Output of a DFT surrogate (not first-principles results):

Crystal; Space group; Theory; Result
YNi2CuN2; Cmmm; ML-PBEsol, from the Fermi surface; mean plasma frequency 3.28 eV
Y₅Mg₂Al₅Zn₂In₃Ga₃; I4/m; ML-r2SCAN; plasma frequency 3.35 eV